| Formula | Functional | Remark | Interface separation energy [J/m2] |
|---|---|---|---|
| tetragonal BiOF(001)/orthorhombic SrN<sub>6</sub>(001) junction | ML-r²SCAN+rVV10 | this method failed a lab check | 0.42 |
| P4/mcc NbTe4(110) on I4/mmm Pt2Si(112) | ML-r²SCAN+rVV10 | this method failed a lab check | 1.11 |
| cubic BaMoO<sub>3</sub>(100)/orthorhombic Si<sub>2</sub>N<sub>2</sub>O(110) junction | ML-r²SCAN+rVV10 | this method failed a lab check | 2.41 |
| P-3m1 PdTe2(0001) on P63/mmc Ru(10-10) | ML-r²SCAN+rVV10 | this method failed a lab check | 2.73 |
| bcc Cr(100)/hexagonal WC(10-10) junction | ML-r²SCAN+rVV10 | this method failed a lab check | 4.83 |
| P63/mmc Zr(0001) on R-3m KErTe2(10-14) | ML-r²SCAN+rVV10 | this method failed a lab check | 1.33 |
| monoclinic Al<sub>2</sub>O<sub>3</sub>(100)/2H-AgAlO<sub>2</sub>(11-20) junction | ML-r²SCAN+rVV10 | this method failed a lab check | 1.04 |
| orthorhombic Hf<sub>3</sub>AlN(021)/cubic Rb<sub>2</sub>Se(111) junction | ML-r²SCAN+rVV10 | this method failed a lab check | 0.70 |
| Im-3m Cr(100) on Fd-3m MgAl2O4(110) | ML-r²SCAN+rVV10 | this method failed a lab check | 1.57 |
| trigonal La<sub>2</sub>O<sub>3</sub>(0001)/cubic PoO<sub>2</sub>(110) junction | ML-r²SCAN+rVV10 | this method failed a lab check | 1.10 |
| I4/mcm Cr5B3(112) on R-3m MgB9N(10-11) | ML-r²SCAN+rVV10 | this method failed a lab check | 4.55 |
| orthorhombic NiGe(001)/cubic CrN(100) junction | ML-r²SCAN+rVV10 | this method failed a lab check | 1.78 |
| P6422 TaSi2(0001) on Pm-3m Fe4N(100) | ML-r²SCAN+rVV10 | this method failed a lab check | 4.62 |
| P63mc CdSe(0001)A on C2/m NbSb2(001) | ML-r²SCAN+rVV10 | this method failed a lab check | 1.57 |
| Cmcm TiSi2(010) on C2/m Ta2Te3(20-1) | ML-r²SCAN+rVV10 | this method failed a lab check | 1.15 |
| 1:2 ordered perovskite Ba<sub>3</sub>MgNb<sub>2</sub>O<sub>9</sub>(11-20)/cubic Si(111) junction, fit 3 | ML-r²SCAN+rVV10 | this method failed a lab check | 1.70 |
| cubic GaAs(110)/cubic LaZn(100) junction | ML-r²SCAN+rVV10 | this method failed a lab check | 2.02 |
| fluorite-type PrH<sub>2</sub>(110)/hexagonal AcBr<sub>3</sub>(10-10) junction | ML-r²SCAN+rVV10 | this method failed a lab check | 0.45 |
| hexagonal CdS(0001)B/cubic MgTe<sub>2</sub>(100) junction | ML-r²SCAN+rVV10 | this method failed a lab check | 0.64 |
| anti-ThCr2Si2-type La<sub>2</sub>BiO<sub>2</sub>(101)/tetragonal CuGaS<sub>2</sub>(101) junction | ML-r²SCAN+rVV10 | this method failed a lab check | 1.03 |
| tetragonal Rb<sub>2</sub>HgO<sub>2</sub>(001)/cubic Ge(110) junction | ML-r²SCAN+rVV10 | this method failed a lab check | 0.25 |
| cubic SiGe(110)/orthorhombic LaRh(010) junction | ML-r²SCAN+rVV10 | this method failed a lab check | 2.22 |
| C40 TaGe<sub>2</sub>(10-11)/trigonal Sm<sub>2</sub>O<sub>2</sub>S(0001) junction, fit 2 | ML-r²SCAN+rVV10 | this method failed a lab check | 1.08 |
| zircon-type TaBO<sub>4</sub>(110)/cubic InP(100) junction | ML-r²SCAN+rVV10 | this method failed a lab check | 0.69 |
| cubic TiN(100)/cubic LaAlO<sub>3</sub>(100) junction | ML-r²SCAN+rVV10 | this method failed a lab check | 1.85 |
| R-3m PtTe(0001) on P21/m Zn3Mo2O9(10-2) | ML-r²SCAN+rVV10 | this method failed a lab check | 0.36 |
| rock-salt PaAs(100)/tetragonal TaMoN(001) junction | ML-r²SCAN+rVV10 | this method failed a lab check | 1.98 |
| orthorhombic Ag<sub>2</sub>O<sub>3</sub>(010)/tetragonal CaO<sub>2</sub>(001) junction | ML-r²SCAN+rVV10 | this method failed a lab check | 0.98 |
| cubic TaC(100)/cubic BaS(100) junction | ML-r²SCAN+rVV10 | this method failed a lab check | 0.68 |
| cubic LaPd<sub>3</sub>(100)/tetragonal RbAlF<sub>4</sub>(001) junction | ML-r²SCAN+rVV10 | this method failed a lab check | 0.30 |
| cubic TaC(100)/Ag<sub>2</sub>C(0001) (R-3m) junction | ML-r²SCAN+rVV10 | this method failed a lab check | 1.46 |
| trigonal CaSb<sub>2</sub>O<sub>6</sub>(10-11)/orthorhombic TiSi(110) junction | ML-r²SCAN+rVV10 | this method failed a lab check | 2.43 |